Machine-learning estimates, not calculations

wurtzite GaN, I at a site normally held by N and substitutional Li on the Ga site on neighbouring sites; ML-HSE06 (remark: shallow levels aren't counted); energy of the +2/+1 transition above the valence band top 0.34 eV